Machine-learning estimates, not calculations

When a substitutional C impurity at the O site next to the K interstitial in α-Al2O3 (R-3c) is calculated with ML-predicted HSE06 (remark: shallow levels aren't counted), the trap level Et − Ev (+/0) is 3.27 eV. When a substitutional P impurity at the O site next to the Cu interstitial in monoclinic HfO2 (P21/c) is calculated with ML-estimated HSE06 (remark: shallow levels aren't counted), the trap level Et − Ev (0/2−) is 5.07 eV.